# Output of a DFT surrogate (not simulated directly)

[ML-HSE06] monoclinic MgAl2GeP4 (Pc, No. 7), (100) facet, from the bulk band edges: EA = 3.78 eV
[ML-HSE06] SrB2Se4 (R-3), (01-12) surface, from the bulk band edges: EA = 3.37 eV
[ML-r2SCAN+rVV10] CsMgAuS2 (Cmme), (010) surface, from the bulk band edges: EA = 0.60 eV
[ML-HSE06] tetragonal Cs3MgF5 (I4/mcm, No. 140), (100) facet, from the bulk band edges: EA = -1.04 eV
[ML-r2SCAN+U] orthorhombic LiCoCrO4 (Imma, No. 74), (211) facet, from the bulk band edges: EA = 4.95 eV
[ML-r2SCAN] tetragonal Cu2Se2O5F2 (P-4, No. 81), (101) facet, from the bulk band edges: EA = 5.17 eV
[ML-HSE06] monoclinic CaBi2O4 (Cm, No. 8), (010) facet, from the bulk band edges: EA = 2.53 eV
[ML-HSE06] NaSbP2Se6 (P-1), (010) surface, from the bulk band edges: EA = 4.03 eV